Machine-learned estimates follow: all values approximate what the named method would give, and none is a calculation or measurement. Some random noise has been added.

The ML-estimated HSE06 result for the stepwise interstitial binding energy of the N_i defect held at a monovacancy with two Be substituted in its first shell in diamond-cubic germanium (Fd-3m) (remark: all defects neutral) is about 4.5 eV.
At the ML-estimated HSE06 level, the pair binding energy (neutral charge states, negative if unbound) for the nearest-neighbour pair of a single Pt atom replacing W and an adsorbed Au atom in 1L-WSe2 is about 1.21 eV.
ML-estimated r²SCAN interfacial segregation energy (energy at the preferred interface site, taking the semiconductor interior as zero) for one Ni atom in an interstitial position sitting between the WGe2 film and the Si(001) surface (remark: an idealized interface): -1.0 eV.
With ML-estimated r²SCAN, the work of separation after relaxation for Sn(100) bonded to Ga2O3(100) (β-gallia type) with 1.1e15 atoms/cm² of Cl in between (remark: not checked against measurements) is about 0.2 J/m2.
For the Ag(111)/calcium hexaboride-type YB6(111) junction incorporating a sheet density of 5.8e14 S atoms per cm² (remark: this method has passed no lab check, and failed one on pairs that react), the relaxed separation work at the ML-estimated r2SCAN+rVV10 level of theory is about 0.5 J/m2.
ML-estimated HSE06 puts the association energy for neutral defects (isolated defects minus complex) for Cr on Si's site next to Sn on Ge's site in zinc-blende SiGe (F-43m, an ordered alloy) at about 0.3 eV.
Density functional theory with ML-estimated r²SCAN puts the dopant segregation energy for one Te atom in place of a host Si atom in the interfacial region of Os (hcp)/SiGe(001) (remark: an idealized interface) at about -1.7 eV.
Entry for Zn at the Ge position paired with C at the Ge position in zinc-blende GeSi (long-range-ordered alloy): ML-estimated HSE06 binding energy (positive if they attract) (between neutral defects) = about 0.1 eV.
For Be on Ge's site next to interstitial W in alpha-quartz GeO2 (P3121), the complex binding energy (neutral defects, positive means attraction) expected from ML-estimated HSE06 is about 7.0 eV.
For an added N atom on top of the layer next to a single P atom replacing Se in 1L-WSe2, ML-estimated HSE06 gives the pair stabilization energy (energy saved by combining two neutral defects into a neutral complex) as 1.37 eV.
